Surrogate-model predictions

- bulk 2H-WSe2, Hf_i diffusion, charge state +1: surrogate DFT-r2SCAN migration barrier 1.88 eV